Within ML-r2SCAN+U, Sr2ZnWO6 in Fm-3m (remark: without LO-TO splitting) is found to have an ω_max(Γ) of 866 cm^-1.
Within ML-r2SCAN+U, hafnium thorium niobium oxide (HfTh3Nb12O24) in No. 8 (remark: without LO-TO splitting) is found to have an ω_max(Γ) of 730 cm^-1.